Estimates, from a fitted model

Columns: ML-estimated bulk modulus [GPa]; ML-estimated thermal conductivity [W/(m K)]; ML-estimated Debye temperature [K]
orthorhombic Ta₀.₃W₀.₇B (Cmcm, No. 63) is 339 40.6 550
Co₄Si₅ is 187 23.0 570
Ag2CFe is 116 11.8 270
SmMg₃ScSn₃O₁₂ is 160 3.33 530
Zr₀.₂₅Ce₀.₇₅ is 28.8 8.4 150
Ag2PdO3 is 100 2.75 220
hexagonal NbGd₃RuO₉ (P6₃, No. 173) is 156 1.65 410
HoGe3As4P is 59 2.27 280
CaAgTe₄ is 36.9 0.74 180
LiIn(MnO₃)₂ is 162 3.59 520
CoMoC2 is 293 28.6 640
HfScTaV is 102 15.8 200
BaCaSbCl is 29.2 1.23 200
monoclinic Tb₂PI (C2/m, No. 12) is 60 7.6 220
Al₄GeC₄ is 167 11.4 720
RbLa₂Cl₇ is 29.2 0.86 220
Mg₂SnTe₄ is 27.3 1.12 180
Mn₄N₀.₇₆₈O₀.₀₃₂ is 140 11.2 470
Rb₀.₉K₀.₁W₃O₉ is 111 3.16 330
Rh₂WO₆ is 239 9.2 450
PrCuO₃ is 164 4.65 430
Na₂Sr₃O₂ is 21.9 43.1 200
HoSiO3F (P-62c) is 148 3.58 490
orthorhombic TlCl₃ (Pnma, No. 62) is 13.2 0.75 120